These calculated values have been blurred a little, so none is exact

Compound	Space group	System	Functional	Remark	Binding energy with pair and constituents neutral [eV]
monoclinic HfO2	P21/c	complex of an extra F atom between lattice sites and substitutional Al on the Hf site at nearest-neighbour separation	approximate HSE06	Al_Hf–F_i(0) can rearrange into a lower defect; Al_Hf–F_i can rearrange into a lower defect; the host may rearrange around F_i(0); F_i can rearrange into a lower defect	1.88